Approximate values: calculated results with some random noise added.

Going by approximate PBE0, the binding energy E_b (positive = bound) for B_Si⁻ + Hᵢ⁺ ⇌ (B_Si–Hᵢ)⁰ for the B_Si-Hᵢ associate in zircon-type hafnium silicate should be 1.53 eV.
We consider the Na_Ca-Y_Ca associate in calcium fluoride (CaF₂) (Fm-3m) (remark: the host may rearrange around Na_Ca–Y_Ca(-2)), for which the approximate DFT-HSE06 metastable (2−/−) defect level above the top of the valence band is about 9.7 eV.
For reference, the approximate DFT-r2SCAN binding energy E_b (positive = bound) for P_Si³⁻ + P_Si⁻ ⇌ (P_Si–P_Si)⁴⁻ for the P_Si-P_Si associate in beta-silicon nitride (remark: some electrons of P_Si–P_Si(-4) may be the host's own; P_Si–P_Si(-4) may not be converged; some electrons of P_Si(-3) may be the host's own) is about -0.56 eV.
Approximate DFT-r2SCAN predicts the shift of the VBO and CBO (In₀.₅Al₀.₅As − In₀.₅Ga₀.₅As) for N substituting for As at the In₀.₅Al₀.₅As/In₀.₅Ga₀.₅As(001) heterointerface (0.72×10¹⁴ per cm²) to be about 0.01 eV.
Within the approximate r2SCAN+rVV10 with HSE06 band edges approximation, the valence band lineup (PtSSe measured from PtSeTe) for monolayer PtSeTe stacked on monolayer PtSSe (remark: this method failed a lab check: barrier for holes) takes the value about -1.01 eV.
Within the approximate DFT-r2SCAN approximation, the highest saddle-point energy for solute jumps for migration of the N_Si–Vac_Si pair in silicon (Si) (Fd-3m, diamond-cubic, singly negative, unpaired electrons: 2) takes the value about 2.83 eV.
Question: For monolayer PtSSe stacked on monolayer hafnium nitride iodide, what is the conduction band lineup (PtSSe measured from HfNI) in approximate r2SCAN+rVV10 with HSE06 band edges? Answer: about -0.05 eV.
With approximate DFT-HSE06, the binding energy E_b (positive = bound) for neutral defects for Sc on Zr's site next to interstitial F in monoclinic ZrO2 (P21/c) (remark: Sc_Zr–F_i(0) can rearrange into a lower defect; the host may rearrange around Sc_Zr–F_i(0); Sc_Zr–F_i can rearrange into a lower defect; the host may rearrange around F_i(0); F_i can rearrange into a lower defect) is 1.3 eV.
The entry for potassium interstitial migration in zirconium silicate (ZrSiO₄) (I4₁/amd, zircon-type, singly positive) records the approximate DFT-HSE06 migration energy (E_m) parallel to [0 0 1] as about 0.1 eV.
With exchange and correlation described by approximate DFT-HSE06, the binding energy E_b (positive = bound) for neutral defects for the Si_Ga-Fᵢ associate in α-gallium nitride (remark: F_i can rearrange into a lower defect) is about 3.2 eV.
As for the As_B-Si_B associate in zinc blende boron arsenide, the binding energy E_b (positive = bound) for neutral defects with approximate DFT-HSE06 comes out at about 1.30 eV.
For a system consisting of a-Zr₀.₅₀Si₀.₅₀/Si (contact sample 2, dopant: Sb_Si, plane 5, site 4, NN: 4 Si), the approximate r2SCAN (VASP, relaxed, spin orbit: False) E_seg relative to the bulk is about -0.4 eV.
The entry for the F_O-Si_Sc associate in cubic scandium oxide records the approximate DFT-HSE06 metastable (2−/−) defect level below the bottom of the conduction band as 0.23 eV.
